Estimated by a model fitted to DFT

At the ML-predicted HSE06 level, the nearest-neighbour configuration of a single S atom replacing O and one Ca atom in place of a host Zr atom in monoclinic ZrO2 (remark: shallow levels aren't counted) shows a ε(+2/0) referenced to the valence band edge of 1.89 eV.

At the surrogate r2SCAN level, the +1 state of Zn_i in SiO2 (α-quartz) shows an activation energy for migration of 0.07 eV.

At the ML-estimated HSE06 level, the first-neighbour pair formed by Ge occupying one Ga site and Mn occupying one Ga site in wurtzite GaN in P63mc (remark: shallow levels aren't counted) shows a +2/+1 level relative to the VBM of 0.41 eV.

At the ML-predicted HSE06 level, substitutional Ta on the La sublattice beside Sr substituting for La in hexagonal La2O3 in P-3m1 shows a binding energy (positive if they attract) (Sr_La(-1) + Ta_La(0) → Sr_La–Ta_La(-1)) of 0.21 eV.

According to estimated HSE06, Mo on Hf's site next to interstitial Li in monoclinic HfO2 (remark: shallow levels aren't counted) has a +2/+1 ionization level above the VBM of 3.01 eV.

At the surrogate HSE06 level, a complex of N in place of one O atom and Na substituting for Al in θ-Al2O3 shows an energy released by the reaction N_O(+1) + Na_Al(0) → N_O–Na_Al(+1) of 2.91 eV.

According to estimated HSE06, the N monovacancy immediately neighbouring Sn occupying one Si site in β-Si3N4 in P63/m has an energy lowering upon pairing, Sn_Si(0) + v_N(+1) → Sn_Si–v_N(+1) of 1.68 eV.

According to ML-predicted HSE06, the Nb_Ge substitutional defect with S substituting for O as its nearest neighbour in rutile GeO2 in P42/mnm (remark: shallow levels aren't counted) has a E(+3/+1) − E_VBM of 0.62 eV.

At the surrogate HSE06 level, a complex of the Ba_In substitutional defect and the Si_In substitutional defect at nearest-neighbour separation in zinc-blende InP in F-43m shows a binding energy (attraction positive) for Ba_In(+1) + Si_In(+1) → Ba_In–Si_In(+2) of 0.31 eV.

According to ML-predicted HSE06, Bi on Si's site next to Mn on Si's site in Si-I has a neutral binding energy of 0.96 eV.

According to estimated r2SCAN, C-site Ge with an adjacent C vacancy in rock-salt TiC has a long-range migration barrier of 4.58 eV.

According to ML-predicted DFT (r2SCAN), migration of the vanadium interstitial in wurtzite AlN (q = +1) has a migration barrier of 2.41 eV.

According to surrogate HSE06, the Be_B-F_N complex in c-BN has a pair binding energy for a Fermi level at the conduction band's bottom of 0.58 eV.

According to ML-HSE06, a nearest-neighbor pair of substitutional Se on the Si sublattice and N at a Si site in 4H-SiC in P63mc has a neutral-state association energy of 1.19 eV.

According to surrogate HSE06, the Fe_Si substitutional defect immediately neighbouring substitutional Cu on the Si site in orthorhombic Si2N2O (remark: shallow levels aren't counted) has a ε(0/-1) measured down from the conduction band edge of 5.54 eV.

At the surrogate HSE06 level, S at a site normally held by O immediately neighbouring the Zr-on-In substitution in bixbyite In2O3 (remark: shallow levels aren't counted) shows a +7/+5 ionization level above the VBM of 0.53 eV.